Estimates from a network trained on simulations for known or invented materials (not first-principles results).

We ran ML-DD-r²SCANH with spin-orbit coupling on orthorhombic ordered Ba0.5Ca0.5La2O4 (Pmc21, no. 26) and found that its predicted band-gap energy is 5.47 eV.

When monoclinic Sr12AcCu12Sc11Se36 (C2/m, no. 12) is calculated with ML-HSE06, the predicted band-gap energy is 1.47 eV.

We ran ML-HSE06 on CsAgSn2 (Fd-3m) and found that its predicted band-gap energy is 0.20 eV.

When orthorhombic HClO3 (P212121, no. 19) is calculated with ML-HSE06+D3, the predicted band-gap energy is 7.47 eV.

We ran ML-HSE06 on cubic BeWO4 (F-43m, no. 216) and found that its predicted band-gap energy is 6.47 eV.

We ran ML-HSE06 on Mg5O4(OH)F (P-3m1) and found that its predicted band-gap energy is 5.97 eV.

When orthorhombic Nb4V8S3O21 (Cmmm, no. 65) is calculated with ML-HSE06, the predicted band-gap energy is 1.14 eV.

When triclinic Ca2MgO9 (P-1, no. 2) is calculated with an ML model of an optimally tuned hybrid with spin-orbit coupling, the predicted band-gap energy is 5.76 eV.